Crystal; Space group; Theory; Remark; Result
Si(001) covered by LaIr5, with Mo segregated at the interface; -; ML-DFT-r2SCAN; -; interface energy E_int -1.25 J/m2
TiAl3(001)/LaCuOS(001) Schottky contact; -; ML-r2SCAN+rVV10 with HSE06 band edges; this method failed a lab check; n-type SBH 1.58 eV
junction between β-(AlxGa1−x)2O3 (x = 0.375) and β-AlxIn1−xGaO3 (x = 0.75), strained to β-In0.25Ga1.75O3 (−201); -; an ML model of a dielectric-dependent hybrid with spin–orbit coupling; this method failed a lab check; conduction band step from β-Al0.75Ga1.25O3 to β-Al0.75In0.25GaO3 -0.01 eV
Hg8GeSi2As2Se7; No. 25; ML-DFT-r2SCAN; -; average LTC at 300 K excluding isotope scattering, from r2SCAN Boltzmann transport calculations 0.36 W/mK